Machine-learning estimates, not calculations

Q: What does ML-estimated r2SCAN+rVV10 give for cubic Ca(110) with a rhombohedral Ni3C(01-12) overlayer?
A: The work of separation is 2.9 J/m².

Q: What does ML-estimated r2SCAN+rVV10 give for cubic CdS(100) with a cubic GaAs(110) overlayer?
A: The work of separation is 1.1 J/m².

Task: estimate the ML-estimated r2SCAN+rVV10 result for orthorhombic CaAg(001) with a fcc Cu(111) overlayer.
Answer: work of separation 2.3 J/m²

Task: estimate the ML-estimated r2SCAN+rVV10 result for rhombohedral Ti5Al2C3(0001) with a hexagonal NbB2(0001) overlayer.
Answer: work of separation 7.5 J/m²

Q: What does ML-estimated r2SCAN+rVV10 give for cubic HfW2(111) with an orthorhombic ZrSi(010) overlayer?
A: The work of separation is 4.7 J/m².

Task: estimate the ML-estimated r2SCAN+rVV10 result for L12 VRh3(100) with a C15 YRh2(111) overlayer.
Answer: work of separation 4 J/m²

Task: estimate the ML-estimated r2SCAN+rVV10 result for pyrochlore Ca2Ta2O7(110) with a hexagonal WN(0001) overlayer (remark: this method failed a lab check: work of separation).
Answer: work of separation 1.3 J/m²

Task: estimate the ML-estimated r2SCAN+rVV10 result for cubic NdSe(100) with a cubic Fe(111) overlayer.
Answer: work of separation 2.2 J/m²